Cl in Mo at 900 K by ML-DFT-r2SCAN => free energy of segregation to grain boundaries -2.19 eV
palladium containing dissolved nitrogen at 450 kelvin by ML-DFT-r2SCAN => free energy of segregation to grain boundaries -0.41 eV
copper containing dissolved indium at 850 kelvin by ML-DFT-r2SCAN => free energy of segregation to grain boundaries -0.54 eV
In in Ni at 600 K by ML-DFT-r2SCAN => free energy of segregation to grain boundaries -0.74 eV
palladium containing dissolved mercury at 600 kelvin by ML-DFT-r2SCAN => free energy of segregation to grain boundaries -0.23 eV
nickel containing dissolved selenium at 550 kelvin by ML-DFT-r2SCAN => free energy of segregation to grain boundaries -0.92 eV
cobalt containing dissolved scandium at 400 kelvin by ML-DFT-r2SCAN => free energy of segregation to grain boundaries -0.85 eV
cobalt containing dissolved thallium at 800 kelvin by ML-DFT-r2SCAN => free energy of segregation to grain boundaries -0.91 eV
ruthenium containing dissolved arsenic at 400 kelvin by ML-DFT-r2SCAN => free energy of segregation to grain boundaries -0.98 eV
tantalum containing dissolved thallium at 600 kelvin by ML-DFT-r2SCAN => free energy of segregation to grain boundaries -0.53 eV
aluminum containing dissolved sodium at 500 kelvin by ML-DFT-r2SCAN => free energy of segregation to grain boundaries -0.82 eV
ruthenium containing dissolved magnesium at 450 kelvin by ML-DFT-r2SCAN => free energy of segregation to grain boundaries -0.60 eV